* amorphous Al70Mg21Si9 oxide: an ML model of a learned potential ρ 2.83 g/cm^3
* MgNiAs2O7 (space group P-1), (100)-oriented surface: ML-r2SCAN+U surface energy γ 0.72 J/m^2